Estimated by a model fitted to DFT

Task: estimate the ML-predicted HSE result for a defect pair of vanadium at an interstitial site and carbon at the nitrogen position in hexagonal boron nitride.
Answer: binding energy (positive if they attract) (between neutral defects) 4 eV

Q: What does ML-estimated HSE give for N_{i} migration in corundum alumina in R-3c, no. 167 (q=-1)?
A: The migration barrier is 1.84 eV.

Task: estimate the estimated HSE result for a defect pair of zirconium at the gallium position and fluorine at the nitrogen position (Zr_{Ga}–F_{N}) in wurtzite gallium nitride in P63mc, no. 186 (remark: shallow levels aren't counted).
Answer: transition level below conduction band (+3/+1) 1.31 eV

Task: estimate the ML-estimated HSE result for a defect pair of potassium at an interstitial site and sodium at the silicon position (K_{i}–Na_{Si}) in α-quartz silica in P3221, no. 154.
Answer: binding energy (positive if they attract) (Fermi level at the valence band's top) -0.15 eV

Task: estimate the surrogate HSE result for a defect pair of manganese at an interstitial site and beryllium at an interstitial site (Mn_{i}–Be_{i}) in 4H-silicon carbide (remark: shallow levels aren't counted).
Answer: transition level above valence band (+3/+2) 0.89 eV

Task: estimate the estimated HSE result for a defect pair of molybdenum at the indium position and aluminum at the indium position (Mo_{In}–Al_{In}) in c-indium oxide.
Answer: binding energy (positive if they attract) (between neutral defects) 0.01 eV

Task: estimate the ML-HSE result for a defect pair of tantalum at the hafnium position and lutetium at the hafnium position (Ta_{Hf}–Lu_{Hf}) in orthorhombic hafnium oxide in Pca21, no. 29 (remark: shallow levels aren't counted).
Answer: transition level below conduction band (-4/-5) 0.4 eV

Task: estimate the estimated HSE result for a defect pair of gallium at the oxygen position and aluminum at the zirconium position (Ga_{O}–Al_{Zr}) in monoclinic zirconia in P21/c, no. 14 (remark: shallow levels aren't counted).
Answer: transition level above valence band (+5/+4) 0.02 eV

Q: What does ML-HSE give for Ca on Ga's site next to interstitial Co in β-Ga2O3 in C2/m (remark: shallow levels aren't counted)?
A: The transition level above valence band (+1/0) is 2.93 eV.

Task: estimate the ML-estimated r²SCAN result for Hf_{i} migration in zincblende zinc selenide in F-43m, no. 216 (q=0).
Answer: migration barrier 1.34 eV

Task: estimate the estimated HSE result for a defect pair of zinc at the hafnium position and yttrium at the zirconium position (Zn_{Hf}–Y_{Zr}) in monoclinic HZO in Pc, no. 7 (an ordered alloy).
Answer: binding energy (positive if they attract) (Y_Zr(-1) + Zn_Hf(0) → Y_Zr–Zn_Hf(-1)) 0.61 eV

Task: estimate the ML-estimated r²SCAN result for Mo migration by the interstitial mechanism in InP in F-43m (zinc-blende, charge +1).
Answer: migration barrier 0.99 eV